At the ML-r²SCAN on a learned potential's paths level, interstitial O diffusion in orthorhombic tantalum titanium nickel oxide (Ta3Ti8Ni6O19) (Cmmm, No. 65) (path: the easiest) shows a migration energy of 1.13 eV.
According to ML-r²SCAN+rVV10 on a learned potential's paths, interstitial Mg diffusion in rhombohedral magnesium scandium titanium sulfide (Mg4Sc3Ti5S16) (R-3m, No. 166) (path: the easiest) has a migration energy of 0.67 eV.
According to ML-r²SCAN+rVV10 on a learned potential's paths, interstitial Te diffusion in cubic ordered Mg0.75Cd0.25Te (P-43m, No. 215) (path: the easiest) has a migration energy of 0.30 eV.
At the ML-HSE06 on a learned potential's paths level, Sn vacancy migration in orthorhombic tin selenide (SnSe) (Pnma, No. 62) (ion charge: 2, path: the easiest) shows a migration energy of 0.81 eV.
At the ML-r²SCAN on a learned potential's paths level, Ni vacancy migration in tetragonal Ti3Ni12Zn intermetallic (P4/mmm, No. 123) (path: the easiest) shows a migration energy of 1.19 eV.
According to ML-r²SCAN on a learned potential's paths, La vacancy migration in monoclinic lanthanum samarium tantalum oxide (LaSmTa2O8) (P21, No. 4) (ion charge: 2, path: the easiest) has a migration energy of 2.81 eV.
According to ML-HSE06 on a learned potential's paths, Se vacancy migration in tetragonal strontium hafnium selenide (Sr2HfSe4) (I4/mmm, No. 139) (ion charge: -2, path: the easiest) has a migration energy of 0.68 eV.
At the ML-r²SCAN on a learned potential's paths level, Cu vacancy migration in cubic Cu3Ga intermetallic (Pm-3m, No. 221) (path: the easiest) shows a migration energy of 0.69 eV.
According to ML-r²SCAN+rVV10 on a learned potential's paths, Ba migration by the interstitial mechanism in BaLa3O4 (P63/mmc) (path: the easiest) has a migration energy of 0.52 eV.
At the ML-r²SCAN on a learned potential's paths level, F migration by the vacancy mechanism in Ag4ZnF6 (P4/mnc) (charge: -1, path: the easiest) shows a migration energy of 0.17 eV.
At the ML-r²SCAN on a learned potential's paths level, O vacancy migration in monoclinic gadolinium molybdenum oxide (GdMo5O8) (P21/c, No. 14) (ion charge: -2, path: the easiest) shows a migration energy of 1.08 eV.
At the ML-r²SCAN on a learned potential's paths level, Sc migration by the vacancy mechanism in ScAl3Ge3 (R-3) (path: the easiest) shows a migration energy of 1.77 eV.
According to ML-r²SCAN on a learned potential's paths, Co migration by the vacancy mechanism in CaCoGa (P4/nmm) (path: the easiest) has a migration energy of 1.40 eV.
At the ML-r²SCAN on a learned potential's paths level, F vacancy migration in cubic CaRbF3 (ion charge: -1, path: the easiest) shows a migration energy of 0.20 eV.
At the ML-r²SCAN+rVV10 on a learned potential's paths level, interstitial S diffusion in monoclinic LaSb3S6 (Cm, No. 8) (path: the easiest) shows a migration energy of 0.59 eV.
According to ML-HSE06 on a learned potential's paths, Sr vacancy migration in orthorhombic barium strontium tin oxide (Ba3Sr2Sn4O13) (Cmcm, No. 63) (ion charge: 3, path: the easiest) has a migration energy of 3.13 eV.
According to ML-r²SCAN on a learned potential's paths, Co migration by the interstitial mechanism in V4CoPt4 (I4/mmm) (path: the easiest) has a migration energy of 0.60 eV.
According to ML-r²SCAN+U on a learned potential's paths, Al vacancy migration in tetragonal manganese aluminum oxide (MnAl2O4) (P4122, No. 91) (ion charge: 2, path: the easiest) has a migration energy of 1.38 eV.
At the ML-HSE06 on a learned potential's paths level, Ca vacancy migration in trigonal NbAl3Ca3Ge2O14 (P321, No. 150) (ion charge: 2, path: the easiest) shows a migration energy of 1.65 eV.
According to ML-HSE06 on a learned potential's paths, Li vacancy migration in triclinic LiV3O12Te2 (P-1, No. 2) (ion charge: 3, path: the easiest) has a migration energy of 1.16 eV.
According to ML-HSE06 on a learned potential's paths, interstitial F diffusion in monoclinic Mg3LaC2N4F5 (Cm, No. 8) (ion charge: -1, path: the easiest) has a migration energy of 0.37 eV.
According to ML-r²SCAN on a learned potential's paths, Si vacancy migration in orthorhombic GeSi2 (Cmcm, No. 63) (path: the easiest) has a migration energy of 0.41 eV.
According to ML-HSE06 on a learned potential's paths, Sr vacancy migration in hexagonal Sr3LiC3N3 (P63/m, No. 176) (ion charge: 2, path: the easiest) has a migration energy of 1.20 eV.